Estimated by a model fitted to DFT

[ML-predicted HSE06] 4H-SiC (P63mc), Ge on Si's site next to Mo on Si's site: binding energy at E_F = mid-gap = 0 eV
[surrogate HSE06] monoclinic HfO2 (P21/c), nearest-neighbor pair of sodium at a hafnium site and a N_O substitution: complex binding energy with E_F at mid-gap = -0.95 eV